Neural-network predictions for possibly hypothetical materials (not simulated directly)

Formula  Space group  Case  Method  Result
orthorhombic Sn3Hf  Pmmn, #59  -  ML-r2SCAN meta-GGA  elastic stiffness constant C33 136 GPa
PbHfO4  I41md  at 300 K  ML-r2SCAN meta-GGA  volumetric heat capacity at constant volume 2.48 MJ/(m³ K)